Estimates, from a fitted model

For each compound: ML-estimated energy gap [eV]; ML-estimated bulk modulus B [GPa]
Hg3 K2 O8 Si2 (C2) = 3.3, 58
Cu2Br2O = 1.7, 25
C3 Eu1 K3 O9 = 3.3, 43
Ba₀.₉Sr₀.₁Ag₈S₅ = 1.0, 55
As2 Fe1 Li1 O7 = 2.5, 71
Cu₂.₉₉Ag₀.₀₁Nb₂AsSe₁₁ = 1.1, 30
Hg2 S2 Se2 Ti1 = 1.4, 35
Ca2.99Ba0.01SiO = 0.9, 67
Li₀.₂₉Na₀.₇₁AsSe₂ = 1.7, 23
Sc₀.₆B₀.₄N = 2.9, 170
Ba₂ZnS₂.₇Se₀.₃ = 3.0, 48
AsK0.9Na0.1Se2 = 1.9, 16
Ca9 Ce2 O36 Sn12 (R3̄c) = 4.3, 170
Ge0.969In0.0247Sc0.0013Mo0.005O2 = 4.6, 90
NaNb₀.₇₃Sb₀.₂₇O₃ (R3c) = 3.6, 100
RbBi(CuS2)2 = 1.3, 41